Approximate values from a learned model (not simulated directly)

Task: estimate the ML-HSE06 + spin-orbit coupling result for In0.125Ga0.875As0.1875Sb0.8125/GaAs0.25Sb0.75 on InAs(001) (remark: this method failed a lab check).
Answer: conduction band lineup (GaAs0.25Sb0.75 measured from In0.125Ga0.875As0.1875Sb0.8125) -0.01 eV

Q: What does ML-HSE06 + spin-orbit coupling give for the AlSb0.75P0.25/Ga0.6875In0.3125As heterojunction on a (001) GaSb substrate (remark: this method failed a lab check)?
A: The conduction band lineup (In0.3125Ga0.6875As measured from AlP0.25Sb0.75) is -0.96 eV.

Q: What does ML-HSE06 + spin-orbit coupling give for the Al0.5In0.5P/Sn0.125Si0.875 heterojunction on a (001) Si0.75Ge0.25 substrate (remark: this method failed a lab check)?
A: The conduction band lineup (Si0.875Sn0.125 measured from In0.5Al0.5P) is -0.24 eV.

Task: estimate the ML-HSE06 + spin-orbit coupling result for In0.25Al0.75As/In0.375Al0.3125Ga0.3125As0.875Sb0.125 on GaAs(001) (remark: this method failed a lab check).
Answer: conduction band lineup (In0.375Al0.3125Ga0.3125As0.875Sb0.125 measured from In0.25Al0.75As) -0.21 eV

Q: What does ML-HSE06 + spin-orbit coupling give for Zn0.125Mg0.875S/Si0.34375Ge0.65625 on GaAs(110) (remark: this method failed a lab check)?
A: The conduction band lineup (Si0.34375Ge0.65625 measured from Zn0.125Mg0.875S) is -0.41 eV.

Q: What does ML-HSE06 + spin-orbit coupling give for the Si0.84375Ge0.125Sn0.03125/Ge0.09375Si0.90625 heterojunction on a (001) Si substrate (remark: this method failed a lab check)?
A: The conduction band lineup (Si0.90625Ge0.09375 measured from Si0.84375Ge0.125Sn0.03125) is 0.01 eV.

Q: What does ML-HSE06 + spin-orbit coupling give for In0.375Ga0.625As0.125Sb0.875/AlSb on Al0.0625Ga0.9375Sb(110) (remark: this method failed a lab check)?
A: The conduction band lineup (AlSb measured from In0.375Ga0.625As0.125Sb0.875) is 0.65 eV.

Q: What does ML-HSE06 + spin-orbit coupling give for the Ga0.3125Al0.6875As/Ge0.875Si0.125 heterojunction on a (001) Si0.75Ge0.25 substrate (remark: this method failed a lab check)?
A: The conduction band lineup (Si0.125Ge0.875 measured from Al0.6875Ga0.3125As) is 0.04 eV.

Task: estimate the ML-HSE06 + spin-orbit coupling result for the Ga0.3125In0.6875As/GaAs heterojunction on a (110) InP substrate (remark: this method failed a lab check).
Answer: conduction band lineup (GaAs measured from In0.6875Ga0.3125As) 0.09 eV

Q: What does ML-HSE06 + spin-orbit coupling give for Hg0.1875Cd0.8125S/In0.375Ga0.625P on In0.375Al0.625As(001) (remark: this method failed a lab check)?
A: The conduction band lineup (In0.375Ga0.625P measured from Hg0.1875Cd0.8125S) is 0.75 eV.

Task: estimate the ML-HSE06 + spin-orbit coupling result for ZnTe/Al0.4375Ga0.5625As on Zn0.375Cd0.625Se(001) (remark: this method failed a lab check).
Answer: conduction band lineup (Al0.4375Ga0.5625As measured from ZnTe) -0.75 eV

Q: What does ML-HSE06 + spin-orbit coupling give for Al0.9375Ga0.0625As/GaAs0.3125P0.4375Sb0.25 on GaAs(001) (remark: this method failed a lab check)?
A: The conduction band lineup (GaAs0.3125P0.4375Sb0.25 measured from Al0.9375Ga0.0625As) is 0.18 eV.

Q: What does ML-HSE06 + spin-orbit coupling give for the Ga0.875In0.125As/GaSb0.5As0.5 heterojunction on a (001) InP substrate (remark: this method failed a lab check)?
A: The conduction band lineup (GaAs0.5Sb0.5 measured from In0.125Ga0.875As) is 0.36 eV.

Task: estimate the ML-HSE06 + spin-orbit coupling result for AlAs0.4375Sb0.5625/In0.8125Al0.1875As on GaAs0.4375Sb0.5625(001) (remark: this method failed a lab check).
Answer: conduction band lineup (In0.8125Al0.1875As measured from AlAs0.4375Sb0.5625) -0.84 eV

Task: estimate the ML-HSE06 + spin-orbit coupling result for the AlSb0.5625As0.4375/In0.25Al0.25Ga0.5As0.25Sb0.75 heterojunction on a (001) GaP0.125Sb0.875 substrate (remark: this method failed a lab check).
Answer: conduction band lineup (In0.25Al0.25Ga0.5As0.25Sb0.75 measured from AlAs0.4375Sb0.5625) -0.19 eV

Task: estimate the ML-HSE06 + spin-orbit coupling result for the Al0.9375In0.0625P/AlP0.375As0.625 heterojunction on a (001) GaAs0.5P0.5 substrate (remark: this method failed a lab check).
Answer: conduction band lineup (AlAs0.625P0.375 measured from In0.0625Al0.9375P) 0.15 eV

Q: What does ML-HSE06 + spin-orbit coupling give for the GaP0.125As0.875/GaAs heterojunction on a (110) InP substrate (remark: this method failed a lab check)?
A: The conduction band lineup (GaAs measured from GaAs0.875P0.125) is -0.03 eV.

Q: What does ML-HSE06 + spin-orbit coupling give for the F/Si heterojunction on a (001) Si0.5Ge0.5 substrate (remark: this method failed a lab check)?
A: The conduction band lineup (Si measured from F) is -0.54 eV.

Task: estimate the ML-HSE06 + spin-orbit coupling result for In0.0625Ga0.9375N/Al0.0625Ga0.9375N on Al0.1875Ga0.8125N(10−10) (remark: this method failed a lab check).
Answer: conduction band lineup (Al0.0625Ga0.9375N measured from In0.0625Ga0.9375N) 0.22 eV

Q: What does ML-HSE06 + spin-orbit coupling give for the AlN/Zn0.875Cd0.125O heterojunction on a (0001) GaN substrate (remark: this method failed a lab check)?
A: The conduction band lineup (Cd0.125Zn0.875O measured from AlN) is -1.58 eV.

Q: What does ML-HSE06 + spin-orbit coupling give for the Ga0.5In0.5Sb/InAs heterojunction on a (110) Hg0.5Zn0.5Te substrate (remark: this method failed a lab check)?
A: The conduction band lineup (InAs measured from In0.5Ga0.5Sb) is -0.89 eV.

Task: estimate the ML-HSE06 + spin-orbit coupling result for the InP/In0.5625Ga0.4375As0.0625P0.9375 heterojunction on a (001) InP substrate (remark: this method failed a lab check).
Answer: conduction band lineup (In0.5625Ga0.4375As0.0625P0.9375 measured from InP) 0.12 eV

Q: What does ML-HSE06 + spin-orbit coupling give for the Ga0.5625In0.4375As/GaSb0.4375As0.5625 heterojunction on a (001) GaSb substrate (remark: this method failed a lab check)?
A: The conduction band lineup (GaAs0.5625Sb0.4375 measured from In0.4375Ga0.5625As) is 0.31 eV.

Q: What does ML-HSE06 + spin-orbit coupling give for In0.9375Ga0.0625As/In0.8125Ga0.1875P on GaSb(001) (remark: this method failed a lab check)?
A: The conduction band lineup (In0.8125Ga0.1875P measured from In0.9375Ga0.0625As) is 0.48 eV.